formula, symmetry, case, method, remark, result
monoclinic GeTeO₅, "P2₁, No. 4", -, ML-r2SCAN+rVV10, -, E_f -1.3 eV/atom
orthorhombic sodium pentasulfide (Na₂S₅), "P2₁2₁2₁, No. 19", (010) facet, ML-r2SCAN+rVV10, -, specific surface energy 0.3 J m⁻²
trigonal La₃Ga₃Al₂SnO₁₄, "P321, No. 150", -, ML-r2SCAN, -, hole mass 5 m0
I4/mcm TlInSe2(100) on F-43m SiGe(110), -, -, ML-r2SCAN+rVV10, this method failed a lab check, work of separation per unit area 0.9 J m⁻²
monoclinic MgHfNb₂O₈, "C2/c, No. 15", -, ML-HSE06, without LO-TO splitting, highest Γ-point phonon frequency 861 cm-1
amorphous Ta₀.₄₈Si₀.₄₄Y₀.₀₈O₂.₂, -, -, ML-r2SCAN, a learned potential made the glass, form. energy -3.0 eV/atom
SrSnO3/Ba0.5Pb0.5HfO3 on SrZr0.5Sn0.5O3(001), -, -, an ML model of a dielectric-dependent hybrid + spin-orbit coupling, this method failed a lab check, barrier height for holes going from SrSnO₃ to Ba₀.₅Pb₀.₅HfO₃ -1.1 eV
Ca2Ga2GeO7, P-421m, -, ML-HSE06, -, εs 12
orthorhombic Mn₃MoO₅(SO₄), "Pnma, No. 62", -, ML-r2SCAN, -, E_f -1.9 eV/atom
Ga₄GeO₈(201̄) grown on kesterite Cu₂HgSnS₄(100), -, -, ML-r2SCAN+rVV10 with HSE06 band edges, -, barrier height for holes going from Ga₄GeO₈ to Cu₂HgSnS₄ -3.3 eV
hexagonal titanium(IV) nitride (Ti₃N₄), "P6₃/m, No. 176", "paired N-on-Ti and Ti-on-N antisites, charge: 0", ML-r2SCAN, -, formation energy of a close antisite pair 8.6 eV
NaScO2, R-3m, O vacancy, ML-HSE06, further charges may be stable, trap level Et − Ev (+/0) 4.1 eV
amorphous Si₀.₆₉P₀.₃₁O₂.₁₆, -, -, ML-r2SCAN+rVV10, a learned potential made the glass, gravimetric density 2.3 g cm⁻³
Ca2LaAlMoO8, Pna21, -, ML-r2SCAN, -, εs 20
HfTaN3, Cmcm, "N migration by the vacancy mechanism, path: the easiest", ML-r2SCAN on a learned potential's paths, -, migration energy ΔEm 1.5 eV
monoclinic C₁₅H₁₆O₄, "P2₁, No. 4", "antisite oxygen on the carbon sublattice, growth conditions most conducive to defect formation", ML-r2SCAN with HSE06 band edges, further charges may be stable, energy of defect formation with the Fermi level at the gap centre 0.5 eV
orthorhombic Hf₃N₂ (011) surface, "Immm, No. 71", -, ML-r2SCAN, -, r²SCAN adsorption energy of O -3.6 eV
"interface of AlₓGa₁₋ₓAs (x = 0.4375) with aluminum phosphide, coherently strained to (001)-oriented In₀.₂₅Al₀.₇₅P", -, -, ML-HSE06 + spin-orbit coupling, this method failed a lab check, barrier height for holes going from Al₀.₄₃₇₅Ga₀.₅₆₂₅As to AlP 0.9 eV
rhombohedral CeIrH₆ (101̄4) surface, "R3̄m, No. 166", -, ML-r2SCAN, -, VBM depth below vacuum 4.5 eV
CuTcF7, P21/c, "Cu and Tc on each other's sites, charge: 0", ML-r2SCAN+rVV10, -, formation energy of a close antisite pair 2.0 eV
BaCoP, Cmce, -, ML-HSE06, -, predicted band gap Eg 0.0 eV
cubic Cs₂TlAlF₆, "Fm3̄m, No. 225", -, ML-r2SCAN, -, effective mass of electrons 1.3 m0
barium(110) on top of potassium tantalate (110) (cubic perovskite type), -, -, ML-r2SCAN+rVV10 with HSE06 band edges, -, electron Schottky barrier -0.6 eV
cubic SnV₄Se₈, "F4̄3m, No. 216", -, ML-r2SCAN+rVV10, -, incompressibility 58 GPa
tetragonal Rh₂AuZn₃, "P4/mmm, No. 123", -, "ML-r2SCAN, quasi-harmonic to first order", -, r2SCAN-calculated average linear thermal expansivity at room temperature 13 ppm/°C
monoclinic Cs₃RbSe₄O₁₀, "Cm, No. 8", -, ML-r2SCAN, -, effective mass of electrons 3 m0
C2H7TeO8As, P21/c, "(010) surface, from the bulk band edges", ML-HSE06, -, VBM depth below vacuum 7.6 eV
amorphous Ni₀.₄₆Ir₀.₂₇La₀.₂₇, -, -, ML-r2SCAN, a learned potential made the glass, gravimetric density 10.6 g cm⁻³
a-La₀.₆Be₀.₄O₁.₃ gate dielectric on 4H-SiC, -, -, ML-r2SCAN with hybrid band edges, a learned potential made the glass; this method failed a lab check, conduction band offset (La₀.₆Be₀.₄O₁.₃ minus 4H-SiC) 0.6 eV
P63/mmc LiNbO2(0001) on C2/c Bi2Ti4O11(201), -, -, ML-r2SCAN+rVV10, this method failed a lab check, work of separation per unit area 1.2 J m⁻²
LuHf3Be4Ge3Sn, P-6m2, -, ML-PBEsol, -, bulk resistivity at room temperature 16 micro-ohm cm
orthorhombic KGa₃(O₃)O₃ (010) surface, "Pmn2₁, No. 31", -, ML-r2SCAN, -, VBM depth below vacuum 5.0 eV